Surrogate-model predictions for known or invented materials (not simulated directly):

We ran ML-HSE06 + spin-orbit coupling on the interface of InGaAs (In content 50%) with AlAs grown on InAs(001) (remark: this method failed a lab check) and found that its conduction band offset of AlAs with respect to In0.5Ga0.5As is 0.70 eV.

We ran ML-r2SCAN+rVV10 on a neutral missing tellurium atom (v(Te)) in ZrAsTe (space group P4/nmm) (tellurium-rich environment) and found that its energy of formation is 2.03 eV.

When NaAsTe (110) (space group I-4) is calculated with ML-r2SCAN+rVV10, the surface energy per unit area is 0.30 J m-2.

When a neutral missing phosphorus atom (v(P)) in Sr3GeP3 (space group R-3) (phosphorus-rich environment) is calculated with ML-r²SCAN, the energy of formation is 2.41 eV.